Approximate values from a learned model for real and hypothetical materials:

When RbTl2InCl6 (space group R-3) is calculated with ML-r2SCAN+rVV10, the electron mass (along c) is 1.56 m_e.
We ran ML-r2SCAN meta-GGA on Ba2MgAs2 (space group Cmc2_1) and found that its mean phonon frequency is 127 cm-1.
When AuNiPd2 (space group Cmcm) is calculated with ML-r2SCAN meta-GGA, the elastic constant (C12) is 137 GPa.
When HfIrSb (space group F-43m) is calculated with ML-r2SCAN+rVV10 shifted to the HSE06 gap, the onset of direct absorption at 10 per μm is 2.60 eV.
We ran ML-r2SCAN+rVV10 on Fd-3m SrPd2(110) on Pm-3m Sc3InN(100) and found that its contact potential is 0.48 eV.
We ran ML-r2SCAN meta-GGA on Sr4ZnO5 (space group P21) and found that its mean sound speed is 3.33 km/s.
When Cs3Ca2US6 (space group C2/m) is calculated with ML-r2SCAN+rVV10 shifted to the HSE06 gap, the refractive index at 589 nm is 2.17.
When Na2BaSnTe4 (space group I-42m) is calculated with ML-r2SCAN + spin-orbit coupling, the valence spin splitting coefficient α is 0.1615 eV Å.
We ran ML-r2SCAN+rVV10 and r2SCAN on LiMgP (space group P6_3mc) and found that its hole polaron mass is 0.85 m_e.
When SrSiIr4 (space group F-43m) is calculated with ML-r2SCAN meta-GGA, the volume is 17.1 Å³ per atom.
We ran ML-HSE06 hybrid DFT on Nb2Co2AlSb (space group I-42d) and found that its reflectance below the gap is 0.405.
When Ba3Zn10Cu4Pt4Au3 (space group P6_3/mmc) is calculated with ML-r2SCAN meta-GGA, the plasmonic quality −ε1/ε2 at 633 nm is 0.61.